These calculated values have been blurred a little, so none is exact.

The approximate r²SCAN+rVV10 with HSE06 band edges data give the CBO (SnS − MoSSe) for SnS on MoSSe as about 1.33 eV.
If you need the VBO (ZrS3 − ZrO2) for the zirconium trisulfide (001)/cubic zirconia(110) heterojunction, approximate r²SCAN+rVV10 with HSE06 band edges gives -0.4 eV.
What does approximate HSE give for the binding energy E_b for neutral pair from neutral constituents (energy released on pairing) of Zn on Ga's site next to Zn on Ga's site in zinc-blende GaSb (F-43m)? 0.2 eV.
We consider a bismuth telluride/MoSi2N4 heterobilayer (remark: this method failed a lab check: barrier for holes), for which the approximate r²SCAN+rVV10 with HSE06 band edges VBO (MoSi2N4 − Bi2Te3) is about -0.20 eV.
Q: What is the approximate HSE binding energy E_b for neutral pair from neutral constituents (energy released on pairing) for the (F_{O} + Mo_{In}) complex in cubic In2O3? A: -0.5 eV.
Entry for cubic tantalum nitride (100) on cesium tellurium bromide (100) (remark: this method failed a lab check: work of separation): approximate r²SCAN+rVV10 work per unit area to separate the interface into two free surfaces = 0.42 J/m2.
System: B migration by the interstitial mechanism in WSe2 (P63/mmc, bulk 2H, charge -1); functional: approximate r²SCAN; migration energy in the (0 0 1) plane: about 1.75 eV.
In the approximate HSE description of vanadium at the silicon position paired with interstitial hydrogen in 4H-SiC (P6_3mc, no. 186), the binding energy E_b for vanadium_{Si}^0 + H_{i}^+ ⇌ (vanadium_{Si}–H_{i})^+ (energy released on pairing) is about 0.7 eV.
For the (C_{O} + H_{i}) complex in ordered Hf0.5Zr0.5O2 (Pc, no. 7, ordered arrangement of the alloy atoms), approximate HSE gives the metastable (2+/+) charge transition level above the VBM as 2.81 eV.
For P substituting for Ge in the film of an amorphous Ti0.33(Si,Ge)0.67 contact on Si0.5Ge0.5 (site 7, 4 Ti and 2 Ge neighbors, sample 1), the shift in the Schottky barrier for electrons expected from approximate HSE06 + SOC is about -0.1 eV.
We consider I4/mmm Bi2O2Te(112) on P212121 BaSiO3(001), for which the approximate r²SCAN+rVV10 with HSE06 band edges CBO (Bi2O2Te − BaSiO3) is about -2.9 eV.
This section concerns lutetium oxide (110) covered by trinickel silicide (110) (remark: this method failed a lab check: a barrier's change between two metals on one substrate), whose p-type Schottky barrier height in approximate r²SCAN+rVV10 with HSE06 band edges is about 3.4 eV.
The metastable (2+/+) charge transition level above the VBM obtained with approximate r²SCAN for the (As_{N} + F_{i}) complex in wurtzite GaN (remark: the host may rearrange around As_N–F_i(+1); As_N–F_i can rearrange into a lower defect) is about -0.10 eV.
Applied to the In0.5Al0.5P/In0.5Ga0.5P(001) heterostructure with an interfacial P atom replaced by Bi (at a coverage of 1.55 × 10¹⁴ atoms cm⁻²), approximate HSE gives the segregation energy from bulk In0.5Al0.5P as about -0.16 eV.
